amorphous (SnO₂)₀.₈₅₁(Al₂O₃)₀.₁₁₅(In₂O₃)₀.₀₃₄; ML-r2SCAN+rVV10 (remark: a learned potential made the glass); elastic modulus (E) 136 GPa
amorphous Pb₃₄Se₅₉S₇; ML-r2SCAN+rVV10 (remark: a learned potential made the glass); elastic modulus (E) 20.8 GPa
amorphous Co34B26Fe16P24; ML-r2SCAN (remark: a learned potential made the glass; the modulus is about 15% above a fully relaxed glass's); elastic modulus (E) 186 GPa
amorphous (ZnO)₀.₇₂₃(Al₂O₃)₀.₀₆₄(GeO₂)₀.₁₁₇(WO₃)₀.₀₉₆; ML-r2SCAN+rVV10 (remark: a learned potential made the glass); elastic modulus (E) 87 GPa
amorphous (SnO₂)₀.₇₄₇(In₂O₃)₀.₀₉₉(ZnO)₀.₁₅₄; ML-r2SCAN+rVV10 (remark: a learned potential made the glass); elastic modulus (E) 122 GPa
amorphous B₉C₆₆N₆H₁₉ (at.%, ρ = 2.600 g/cm³); ML-r2SCAN+rVV10 (remark: a learned potential made the glass); elastic modulus (E) 402 GPa
amorphous Hf₃₅B₂₈N₂₄H₁₃ (ρ = 2.519 g/cm³); ML-r2SCAN+rVV10 (remark: a learned potential made the glass); elastic modulus (E) 253 GPa
amorphous Co56Hf27Ta17 oxide; ML-r2SCAN+rVV10 (remark: a learned potential made the glass); elastic modulus (E) 113 GPa
amorphous Si₄₅C₈N₁₃H₃₄ (at.%, ρ = 2.713 g/cm³); ML-r2SCAN+rVV10 (remark: a learned potential made the glass); elastic modulus (E) 171 GPa
amorphous Sc₆₉C₃₁ (ρ = 2.618 g/cm³); ML-r2SCAN+rVV10 (remark: a learned potential made the glass); elastic modulus (E) 111 GPa
amorphous Co29Fe24B24Nb23; ML-r2SCAN (remark: a learned potential made the glass; the modulus is about 15% above a fully relaxed glass's); elastic modulus (E) 185 GPa
amorphous (Ta₂O₅)₀.₂₇₂(SrO)₀.₃₆₇(TiO₂)₀.₂₇₂(Nb₂O₅)₀.₀₈₈; ML-r2SCAN+rVV10 (remark: a learned potential made the glass); elastic modulus (E) 78 GPa
amorphous Ge₃₁Si₃₀Te₁₉S₂₀; ML-r2SCAN+rVV10 (remark: a learned potential made the glass); elastic modulus (E) 44.9 GPa
amorphous (Al₂O₃)₀.₅₃₄(La₂O₃)₀.₁₆₁(CaO)₀.₃₀₅; ML-r2SCAN+rVV10 (remark: a learned potential made the glass); elastic modulus (E) 101 GPa
amorphous Sn₅₁Ni₄₁Hf₈; ML-r2SCAN (remark: a learned potential made the glass; the modulus is about 15% above a fully relaxed glass's); elastic modulus (E) 74 GPa
amorphous (HfO₂)₀.₄₃(ZrO₂)₀.₄₂(SiO₂)₀.₁₅; ML-r2SCAN+rVV10 (remark: a learned potential made the glass); elastic modulus (E) 130 GPa
amorphous Zr45Y31Hf24 oxide; ML-r2SCAN+rVV10 (remark: a learned potential made the glass); elastic modulus (E) 134 GPa
amorphous Ti₆₃Zr₂₀Ta₁₇; ML-r2SCAN (remark: a learned potential made the glass; the modulus is about 15% above a fully relaxed glass's); elastic modulus (E) 82 GPa
amorphous Sn₃₀Te₅₃S₁₇; ML-r2SCAN+rVV10 (remark: a learned potential made the glass); elastic modulus (E) 23.4 GPa
amorphous Si₃₅C₂₆O₁₀H₂₉ (ρ = 2.440 g/cm³); ML-r2SCAN+rVV10 (remark: a learned potential made the glass); elastic modulus (E) 159 GPa
amorphous (Ta₂O₅)₀.₆₁₃(TiO₂)₀.₂₄₂(WO₃)₀.₁₄₅; ML-r2SCAN+rVV10 (remark: a learned potential made the glass); elastic modulus (E) 87 GPa
amorphous Ti₂₉Ge₃₂As₃₉; ML-r2SCAN+rVV10 (remark: a learned potential made the glass); elastic modulus (E) 75 GPa
amorphous Si38Hf36Al26 oxynitride with 22% N; ML-r2SCAN+rVV10 (remark: a learned potential made the glass); elastic modulus (E) 134 GPa
amorphous Fe₅₂Ni₁₆Ta₇B₂₅; ML-r2SCAN (remark: a learned potential made the glass; the modulus is about 15% above a fully relaxed glass's); elastic modulus (E) 180 GPa
amorphous Ta₃₃Ni₉Ge₅₈; ML-r2SCAN (remark: a learned potential made the glass; the modulus is about 15% above a fully relaxed glass's); elastic modulus (E) 109 GPa
amorphous (ZrO₂)₀.₉₂(BaO)₀.₀₈; ML-r2SCAN+rVV10 (remark: a learned potential made the glass); elastic modulus (E) 125 GPa
amorphous (TeO₂)₀.₄₆₄(In₂O₃)₀.₁₉(SnO₂)₀.₂₀₂(ZnO)₀.₁₄₃; ML-r2SCAN+rVV10 (remark: a learned potential made the glass); elastic modulus (E) 74 GPa
amorphous (ZnO)₀.₅₁₃(GeO₂)₀.₂₈₇(WO₃)₀.₁₇₄(Ga₂O₃)₀.₀₂₆; ML-r2SCAN+rVV10 (remark: a learned potential made the glass); elastic modulus (E) 68 GPa
amorphous Ge₆Sb₄₆Te₂₃S₂₅; ML-r2SCAN+rVV10 (remark: a learned potential made the glass); elastic modulus (E) 23.0 GPa
amorphous Ni51Al41Ti8; ML-r2SCAN (remark: a learned potential made the glass; the modulus is about 15% above a fully relaxed glass's); elastic modulus (E) 134 GPa
amorphous Ti₁₄Sb₂₆Te₆₀; ML-r2SCAN+rVV10 (remark: a learned potential made the glass); elastic modulus (E) 24.2 GPa
amorphous Sn₂₉Te₂₃H₄₈; ML-r2SCAN+rVV10 (remark: a learned potential made the glass); elastic modulus (E) 31.0 GPa